{"formula": "AsCaNb2O8Sb", "sg": "P4/m, no. 83", "xc": "ML-r2SCAN+U", "remark": "without LO-TO splitting", "highest optical phonon frequency at Γ [cm-1]": 877}
{"formula": "As4Cs3Se12Tm3", "sg": "Cmmm, no. 65", "xc": "ML-r²SCAN", "remark": "without LO-TO splitting", "highest optical phonon frequency at Γ [cm-1]": 268}
{"formula": "CaMgO4Sn", "sg": "P21/c, no. 14", "xc": "ML-r2SCAN+U", "remark": "without LO-TO splitting", "highest optical phonon frequency at Γ [cm-1]": 689}
{"formula": "ordered CuZn0.5Hg0.5Te1.5S0.5", "sg": "Cm, no. 8", "xc": "ML-r2SCAN+rVV10", "remark": "without LO-TO splitting", "highest optical phonon frequency at Γ [cm-1]": 300}